Within ML-HSE06 + spin-orbit coupling, ZnCdSe (Zn fraction 0.4375)/GaAsSb (Sb fraction 0.6875), coherently strained to (001)-oriented InP0.8125Sb0.1875 (remark: this method failed a lab check) is found to have a conduction-band offset (GaAs0.3125Sb0.6875 minus Zn0.4375Cd0.5625Se) of 0.24 eV.